Source of all values: a machine-learned model estimating the named method's output, not calculations or measurements. Some random noise has been added.

With surrogate r2SCAN, the relaxed work of separation for an interface holding 6.5 O atoms per square nanometre between TiN(001) and FeSi-type CoSi(001) (remark: not checked against measurements) is 0.95 J/m2.
According to surrogate r2SCAN, the relaxed work of separation (cost per unit area of detaching the film, with the impurity on the more favourable face) for an interface holding 0.72 ML of H between Cr(110) and SrF2(111) (fluorite structure) (remark: not checked against measurements) equals about 0.1 J/m2.
The relaxed film-substrate work of separation that surrogate r2SCAN+rVV10 assigns to Sn(100) in contact with C49-type HfSi2(111) across an interface containing an amount of B equivalent to 1/2 ML (remark: this method has passed no lab check, and failed one on pairs that react) is 1.1 J/m².
The surrogate r2SCAN data give the relaxed separation work for the Co(0001)/HfO2(001) (tetragonal zirconia structure) junction incorporating 3.1e14 atoms/cm² of F (remark: not checked against measurements) as 1.6 J/m².
The value we adopt for the surrogate r2SCAN+rVV10 work of separation after relaxation of Al3Sc(111) on TiSi2(111) (C49 structure) with a sheet density of 2.9e14 C atoms per cm² between them (remark: this method has passed no lab check, and failed one on pairs that react) is about 2.3 J/m2.
System: the W(110)/Hf-ended orthorhombic perovskite-type SrHfO3(101) interface with S at a dose of 3.0e14 cm^-2 (remark: this method failed a lab check: a work of adhesion's change between two substrates); functional: surrogate r2SCAN+rVV10; relaxed film-substrate work of separation: 0.68 J/m².
Applied to an interface holding 1.0e15 O atoms per square centimetre between Bi(0001) and Mo-ended cubic perovskite-type SrMoO3(001) (remark: this method has passed no lab check, and failed one on pairs that react), surrogate r2SCAN+rVV10 gives the relaxed adhesion energy (work per area to split the interface, minimized over which surface keeps the impurity) as 0.9 J/m2.
The surrogate r2SCAN functional places the relaxed adhesion energy (work per area to split the interface, minimized over which surface keeps the impurity) for Co(0001) bonded to Li3PO4(110) (lithiophosphate structure) with S at a coverage of 0.38 ML in between (remark: not checked against measurements) at 0.0 J/m².
For the interfacial work of separation (both surfaces relaxed, impurity retained by the one that binds it more strongly) for the Zn(0001)/rhombohedral trifluoride-type AlF3(01-12) boundary decorated with C at 4.2 atoms per nm² (remark: not checked against measurements), the surrogate r2SCAN value is about 0.2 J/m2.
Going by surrogate r2SCAN, the relaxed work of separation for the Li(110)/Nb-ended NbB2(0001) (aluminium diboride structure) boundary decorated with Cl at a dose of 6.0e14 cm^-2 (remark: not checked against measurements) should be 0.7 J/m2.
The separation energy per unit area (after relaxation, impurity kept on the side that minimizes the energy) that surrogate r2SCAN+rVV10 assigns to a layer of NiAl(110) on a substrate of Y-ended YB2(0001) (aluminium diboride structure) with 9.6 atoms/nm² of F sandwiched between them (remark: this method has passed no lab check, and failed one on pairs that react) is 0.45 J/m².
The surrogate r2SCAN+rVV10 functional places the work of adhesion (energy per area to part the interface into relaxed surfaces, leaving the impurity where the energy is lower) for Bi(0001) on ZrO2(001) (baddeleyite structure) with F at 12.1 atoms per nm² trapped beneath the film (remark: this method failed a lab check: a work of adhesion's change between two substrates) at 1.1 J/m2.
